Estimates, from a fitted model

Columns: ML-estimated relative permittivity; ML-estimated band gap [eV]; ML-estimated atomic volume [Å^3]; ML-estimated α_L [ppm/K]; ML-estimated highest phonon frequency [THz]
Cr1 Lu1 Se3: 17 0.68 21.8 10 7.8
Zn2V2S7: 12 1.26 20.0 11 14
tetragonal Al1 Ca1 Ga1 O4 (I4/mmm): 9 5.70 13.36 7.2 25
F: 2.8 6.13 15.15 44 33
BaMo₀.₈Cr₀.₂O₄: 10 3.56 16.27 13 28
Ce2H8Se3O16: 7.6 4.10 11.78 16 73
Fe1 Sc2 Te4: 23 0.49 27.0 14 7.2
Br4 Zr1: 6.0 3.69 33.3 29 8.6
Ca2 Mn3 Na3 Nb3 O17: 26 1.87 11.22 12 24
Ba1 O6 Sr2 W1: 22 3.67 15.35 10 25
Cl8 O3 P2 S1: 4.4 3.21 24.4 31 33
Ba3 Cr1 In1 O6: 15 2.24 15.81 12 18
LaAlTe₀.₉₆Se₀.₀₄O₆: 13 4.91 12.83 6.2 23
Br2 O6 Sr1: 6.9 5.31 16.37 34 25
Al₀.₂In₀.₈N: 11 1.63 14.23 4.7 21
Ba1 Hf1 O8 P2: 11 6.51 14.45 7.8 36